# Neural-network predictions for materials that may not exist (not calculations)

Calculations on LuTiSe₃ (No. 12) with ML-DFT-r2SCAN yield a minimal lattice thermal conductivity (k_min) of 0.58 W/(m K).
Calculations on NaCrSnSe₄ (No. 74) with ML-DFT-r2SCAN yield a minimal lattice thermal conductivity (k_min) of 0.49 W/(m K).